Read every value below as a machine-learned estimate of what the stated method would give, not as a calculation or measurement. Some random noise has been added.

Next is a vacancy decorated with two S on adjacent substitutional sites in diamond cubic Si (Fd-3m, cubic) with an interstitial oxygen atom attached, where ML-estimated DFT-HSE06 puts the trapping energy (energy released when the neutral cluster binds one more neutral interstitial) at 2.9 eV.
Result for Li on Ge's site next to W on Ge's site in diamond-cubic Ge (Fd-3m), ML-estimated DFT-HSE06 level, binding energy of the complex (neutral pair from neutral constituents, positive means attraction): 1.7 eV.
Density functional theory with ML-estimated DFT-HSE06 puts the interstitial detachment energy (cost of moving the added interstitial far from the cluster, all species neutral) for one ruthenium atom in an interstitial position bound to a vacancy whose nearest neighbours include three P in diamond-cubic Ge (Fd-3m) at 3.9 eV.
What does ML-estimated DFT-HSE06 give for the pairing energy (energy cost of separating the pair) for neutral defects of a defect pair of a F interstitial and a substitutional Sr impurity in Si? 2.3 eV.
If ML-estimated DFT-HSE06 is used for a vacancy whose nearest neighbours include two Al and one Se in diamond cubic silicon, the resulting total binding energy (neutral cluster relative to all its separate neutral parts, positive if bound) is about 5.3 eV.
In the case of the Sr–Co complex (Sr(Ge)–Coᵢ) in diamond-cubic germanium (Fd-3m), the pairing energy (> 0 is attractive) for neutral defects from ML-estimated DFT-HSE06 is 1.4 eV.
In the ML-estimated DFT-HSE06 description of silicon-I containing the Fe_i defect attached to the vacancy-dopant cluster Ge3V, the incremental binding energy (separate cluster and interstitial minus the combined complex, all neutral) is 3.3 eV.
The ML-estimated DFT-HSE06 data give the capture energy (drop in energy on adding one neutral interstitial to the neutral cluster) for a single zirconium interstitial trapped by a vacancy whose nearest neighbours include four As in diamond cubic Si (Fd-3m) as about 1.2 eV.
The ML-estimated DFT-HSE06 binding energy for neutral defects (isolated defects minus complex) for the Oᵢ–Sᵢ center in zinc-blende Si₀.₅Ge₀.₅ (atomically ordered alloy) is about 1.0 eV.
With ML-estimated DFT-HSE06, the interstitial-to-cluster binding energy for the defect in diamond-cubic Ge (Fd-3m) made by adding an interstitial zirconium atom to the vacancy-dopant cluster As3V (remark: all defects neutral) is about 2.4 eV.
For a S–Ag defect pair (S<sub>Si</sub>–Ag<sub>i</sub>) in zinc-blende Si<sub>0.5</sub>Ge<sub>0.5</sub> (chemically ordered alloy), the ML-estimated DFT-HSE06 association energy (energy cost of separating the pair) for neutral pair from neutral constituents is about 0.6 eV.
We report the ML-estimated DFT-HSE06 neutral-interstitial binding energy for the Fe_i defect added to the vacancy-centred Mg3V cluster in diamond cubic Si (Fd-3m) as 2.7 eV.
Estimated binding energy of the complex for neutral pair from neutral constituents (energy released on pairing) for the Fe_Ge–Be_Ge center in α-germanium (ML-estimated DFT-HSE06): 0.10 eV.
